Bi8Ga14TiRuO36 in P1 by ML-r²SCAN shifted to the HSE06 gap -> V-number 19
SrMg4S5 in C2/m by ML-r²SCAN shifted to the HSE06 gap -> V-number 23
C5H6N6O4 in P-1 by ML-r²SCAN+rVV10 shifted to the HSE06 gap -> V-number 9
C4H7NO4 in P21 by ML-r²SCAN+rVV10 shifted to the HSE06 gap -> V-number 61
C6H12CoN6O10 in P-1 by ML-r²SCAN+rVV10 shifted to the HSE06 gap -> V-number 42
SbScO3 in R3m by ML-r²SCAN shifted to the HSE06 gap -> V-number 25
BaSr2CaSe4 in P2/m by ML-r²SCAN+rVV10 shifted to the HSE06 gap -> V-number 13
LiAgTiF6 in P-31c by ML-r²SCAN shifted to the HSE06 gap -> V-number 22
Li8BiP2O9F3 in P-1 by ML-r²SCAN shifted to the HSE06 gap -> V-number 46
KNpTl2B2F16 in Cc by ML-r²SCAN shifted to the HSE06 gap -> V-number 27
Cs2As2S6 in Immm by ML-r²SCAN+rVV10 shifted to the HSE06 gap -> V-number 10
CsSb2O4(PO4) in C2/c by ML-r²SCAN shifted to the HSE06 gap -> V-number 48
BaSc2NiO5 in P21 by ML-r²SCAN+U shifted to the HSE06 gap -> V-number 32
KMg2Si2O7 in C2/c by ML-r²SCAN shifted to the HSE06 gap -> V-number 52
Cs2SrH4 in I4/mmm by ML-r²SCAN shifted to the HSE06 gap -> V-number 18
Sc3Ce(BO3)4 in C2 by ML-r²SCAN shifted to the HSE06 gap -> V-number 72
CaCoP4S12 in C2/c by ML-r²SCAN+U shifted to the HSE06 gap -> V-number 15
Rb3Lu(AsO4)2 in P-3m1 by ML-r²SCAN shifted to the HSE06 gap -> V-number 57
PbTi2O6 in Pbcn by ML-r²SCAN+rVV10 shifted to the HSE06 gap -> V-number 16
CaCF in C2/m by ML-r²SCAN shifted to the HSE06 gap -> V-number 38
RbLi3Y2Te5 in Cmcm by ML-r²SCAN shifted to the HSE06 gap -> V-number 8
C13SbN2H11Br2 in Cm by ML-r²SCAN+rVV10 shifted to the HSE06 gap -> V-number 11
AgIF4 in I4/mcm by ML-r²SCAN shifted to the HSE06 gap -> V-number 19
Zn2Ga3AlO8 in R-3m by ML-r²SCAN shifted to the HSE06 gap -> V-number 50